Task: estimate the ML-r2SCAN+rVV10 result for the (01-13) surface of CaCl2 in P-3m1.
Answer: specific surface energy 0.27 J m-2

Q: What does an ML model of a dielectric-dependent hybrid + SOC give for the Ca$_{0.5}$Pb$_{0.5}$SnO$_{3}$–Ba$_{0.5}$Pb$_{0.5}$Hf$_{0.75}$Ti$_{0.25}$O$_{3}$ heterointerface (substrate: CaTiO$_{3}$(001)) (remark: this method failed a lab check)?
A: The CBO (second layer − the first layer) is -0.28 eV.

Task: estimate the ML-r²SCAN result for tetragonal Pd$_{6}$CoAlZr$_{4}$Sr$_{9}$ in No. 124.
Answer: K$_{0}$ 41.0 GPa

Task: estimate the ML model of the study of adsorption in HSE06+D4 (starting from r2SCAN+rVV10's structures) result for the rhombohedral Y$_{8}$P$_{3}$Te$_{3}$Se (01-15) surface in No. 166.
Answer: ΔE$_{ads}$(CO) at the HSE06-D4 level -2.33 eV

Task: estimate the ML-r²SCAN result for the orthorhombic Al$_{3}$Pt$_{2}$V (101) surface in No. 51.
Answer: WF 4.32 eV

Q: What does ML-HSE give for Cs2SrCdF6 in P21/c?
A: The predicted E$_{gap}$ is 7.09 eV.

Task: estimate the ML-r²SCAN result for Ta2Co on InP(110).
Answer: specific interfacial energy 0.43 J m-2

Q: What does ML-r2SCAN+rVV10 give for I4/mmm Bi2O2Se(101) on Pm-3m TiO(100) (remark: this method failed a lab check)?
A: The ideal work of separation (W$_{sep}$) is 2.17 J m-2.

Q: What does ML-r2SCAN with HSE06 band edges give for a K-on-Ba substitution (K$_{Ba}$) in orthorhombic AuBaSF in No. 67 (in the growth environment that most promotes this defect) (remark: further charges may be stable)?
A: The formation energy with the Fermi level at midgap is -0.65 eV.

Q: What does ML-r²SCAN give for ErAu$_{2}$/SiGe (110)?
A: The specific interfacial energy is 0.72 J m-2.

Task: estimate the ML-r²SCAN result for W2IrNi in Pmm2.
Answer: K$_{0}$ 325 GPa

Q: What does ML-r2SCAN+rVV10 give for the monoclinic Cu$_{3}$TlSe$_{2}$ (60-1) surface in No. 12?
A: The specific surface energy is 0.42 J m-2.

Task: estimate the ML model of a dielectric-dependent hybrid + SOC result for the La$_{0.5}$Bi$_{0.5}$ScO$_{3}$–lead titanate heterointerface (substrate: LaScO$_{3}$(001)) (remark: this method failed a lab check).
Answer: VBO (first layer − the second layer) -0.34 eV

Task: estimate the ML-r²SCAN result for hexagonal TiZrB$_{4}$ in No. 191.
Answer: shear modulus 249 GPa

Q: What does ML-r2SCAN with HSE06 band edges give for interstitial Si (Si$_{i}$) in trigonal Si$_{9}$O$_{17}$ in No. 144 (remark: further charges may be stable)?
A: The E(1+/0) - E$_{VBM}$ is 2.80 eV.

Q: What does ML-r2SCAN+rVV10 with HSE06 band edges give for the bismuth (0001)/zirconia (210) (polar orthorhombic hafnia structure) interface?
A: The n-type Schottky barrier height is 2.22 eV.